Formula; Theory; Remark; Electron barrier from the first layer into the second [eV]
junction between In0.375Ga0.625As0.8125Sb0.1875 and InxGa1−xAs (x = 0.625) (substrate: GaAs(001)); ML-HSE06 + spin-orbit coupling; this method failed a lab check; -0.20
junction between InAs and InxAl1−xAs (x = 0.625) (substrate: InP(001)); ML-HSE06 + spin-orbit coupling; this method failed a lab check; 0.53
In0.3125Al0.6875N/ZnO on In0.375Ga0.625N(0001); ML-HSE06 + spin-orbit coupling; this method failed a lab check; -0.30
junction between ZnS0.3125Se0.5Te0.1875 and GaAs1−xSbx (x = 0.4375) (substrate: ZnSe(001)); ML-HSE06 + spin-orbit coupling; this method failed a lab check; -0.01
GaSb/In0.625Al0.375As0.75Sb0.25 on InAs(001); ML-HSE06 + spin-orbit coupling; this method failed a lab check; -0.40
junction between InxGa1−xAs (x = 0.375) and AlAs1−xPx (x = 0.5625) (substrate: In0.125Ga0.875As(001)); ML-HSE06 + spin-orbit coupling; this method failed a lab check; 0.21
junction between AlxGa1−xP (x = 0.625) and GaAs1−xSbx (x = 0.5625) (substrate: InP(001)); ML-HSE06 + spin-orbit coupling; this method failed a lab check; 0.20
junction between InAs1−xSbx (x = 0.1875) and InxGa1−xSb (x = 0.25) (substrate: InP(001)); ML-HSE06 + spin-orbit coupling; this method failed a lab check; 0.84
junction between InxGa1−xAs (x = 0.5) and MgS1−xSex (x = 0.75) (substrate: GaP0.25Sb0.75(110)); ML-HSE06 + spin-orbit coupling; this method failed a lab check; 1.07
junction between In0.125Ga0.875P0.75Sb0.25 and Al0.1875Ga0.8125As0.8125P0.1875 (substrate: GaAs0.5P0.5(001)); ML-HSE06 + spin-orbit coupling; this method failed a lab check; 0.04
Al0.625Ga0.375As0.3125P0.6875/In0.1875Al0.8125As0.125P0.875 on GaP(001); ML-HSE06 + spin-orbit coupling; this method failed a lab check; -0.17
junction between ZnS1−xSex (x = 0.625) and AlP (substrate: GaAs(001)); ML-HSE06 + spin-orbit coupling; this method failed a lab check; -0.32
junction between InxGa1−xAs (x = 0.625) and CdxMg1−xS (x = 0.875) (substrate: InP(001)); ML-HSE06 + spin-orbit coupling; this method failed a lab check; 0.29
junction between InP1−xSbx (x = 0.1875) and CdTe (substrate: InAs(001)); ML-HSE06 + spin-orbit coupling; this method failed a lab check; 0.66
junction between InxAl1−xP (x = 0.625) and GaAs1−xSbx (x = 0.375) (substrate: GaP(110)); ML-HSE06 + spin-orbit coupling; this method failed a lab check; 0.09
junction between In0.375Al0.125Ga0.5As0.9375Sb0.0625 and MgS1−xSex (x = 0.8125) (substrate: InP(001)); ML-HSE06 + spin-orbit coupling; this method failed a lab check; 0.83
junction between Ge and GaP1−xSbx (x = 0.9375) (substrate: In0.25Al0.75As(001)); ML-HSE06 + spin-orbit coupling; this method failed a lab check; 0.41
junction between ZnS1−xTex (x = 0.625) and Hg0.1875Zn0.8125S0.6875Se0.125Te0.1875 (substrate: InP(110)); ML-HSE06 + spin-orbit coupling; this method failed a lab check; -0.71
junction between InxGa1−xAs (x = 0.25) and AlxGa1−xAs (x = 0.25) (substrate: InP(001)); ML-HSE06 + spin-orbit coupling; this method failed a lab check; 0.37
junction between GaAs and InxAl1−xP (x = 0.875) (substrate: In0.25Ga0.75As(001)); ML-HSE06 + spin-orbit coupling; this method failed a lab check; 0.14
junction between Si1−xGex (x = 0.65625) and Si1−xGex (x = 0.84375) (substrate: Si(110)); ML-HSE06 + spin-orbit coupling; this method failed a lab check; 0.01
junction between ZnxCd1−xSe (x = 0.6875) and ZnS0.0625Se0.4375Te0.5 (substrate: Zn0.75Cd0.25Se(001)); ML-HSE06 + spin-orbit coupling; this method failed a lab check; 0.63
In0.25Ga0.75As0.125Sb0.875/Al0.5Ga0.5As0.3125Sb0.6875 on GaSb(001); ML-HSE06 + spin-orbit coupling; this method failed a lab check; 0.41
junction between In0.1875Al0.25Ga0.5625As0.375P0.625 and In0.4375Al0.3125Ga0.25As0.25P0.75 (substrate: GaAs(001)); ML-HSE06 + spin-orbit coupling; this method failed a lab check; -0.02
junction between GaAs1−xSbx (x = 0.625) and Al0.25Ga0.75As0.5Sb0.5 (substrate: GaSb(001)); ML-HSE06 + spin-orbit coupling; this method failed a lab check; 0.18
In0.5Ga0.5As/Al0.75Ga0.25As0.9375P0.0625 on In0.25Al0.75As(001); ML-HSE06 + spin-orbit coupling; this method failed a lab check; 0.61
junction between GaAs1−xSbx (x = 0.75) and In0.0625Al0.9375As0.0625Sb0.9375 (substrate: InP(001)); ML-HSE06 + spin-orbit coupling; this method failed a lab check; 0.18
junction between In0.5Al0.5As0.0625P0.9375 and AlxGa1−xAs (x = 0.625) (substrate: Ge(110)); ML-HSE06 + spin-orbit coupling; this method failed a lab check; 0.17
junction between In0.25Ga0.75As0.3125Sb0.6875 and InAs (substrate: In0.875Al0.125As(001)); ML-HSE06 + spin-orbit coupling; this method failed a lab check; -0.55
junction between InAs1−xPx (x = 0.875) and CdS1−xSex (x = 0.375) (substrate: AlAs0.25Sb0.75(001)); ML-HSE06 + spin-orbit coupling; this method failed a lab check; -0.08
CdS/InP0.375Sb0.625 on GaSb(110); ML-HSE06 + spin-orbit coupling; this method failed a lab check; 0.25
Hg0.1875Zn0.8125S0.9375Se0.0625/MgS0.75Se0.125Te0.125 on GaAs(001); ML-HSE06 + spin-orbit coupling; this method failed a lab check; 0.90